Estimates from a network trained on simulations for real and hypothetical materials (not first-principles results)

Crystal  Space group  System  Theory  Remark  Result
Nb2Y4Na2Ba3O15  P6322  hydrogen interstitial  ML-DD-RSH-CAM  further charges may be stable  ε(0/+1) − Ev 4.66 eV
In3AsSe3  R3m  indium antisite on the arsenic site  ML-hybrid DFT (HSE06)  further charges may be stable  acceptor ionization energy (-1/0) 0.91 eV
PbNaB5O9  P21/c  copper dopant on a sodium site  ML-DD-RSH-CAM  further charges may be stable  ε(0/+1) − Ev 4.61 eV
Ba2Al2Se5  P-3m1  Be on Al's site  ML-r2SCAN+rVV10 with HSE06 band edges  further charges may be stable  acceptor ionization energy (-1/0) 0.48 eV